BaSc$_2$Y$_7$ [Immm, no. 71]
functional: ML-r2SCAN
shear modulus: 21 GPa

Co$_2$Sb$_3$(0001) surface [R-3c, no. 167]
functional: ML-RPBE
DFT (RPBE) adsorption energy for H*: 0.1 eV

LaAl0.5Ga0.5O3/Sr0.5Pb0.5TiO3 on SrTiO3(001)
functional: an ML model of a dielectric-dependent hybrid + spin-orbit coupling
remark: this method failed a lab check
valence band step from Sr$_{0.5}$Pb$_{0.5}$TiO$_3$ to LaAl$_{0.5}$Ga$_{0.5}$O$_3$: -1.1 eV

amorphous SiO2/HfO2 with an oxide layer of 50% Ho and 50% In
functional: ML-r2SCAN
remark: a learned potential made the glass; this method failed a lab check; the HfO2 is largely crystalline
change in threshold voltage: -0.23 V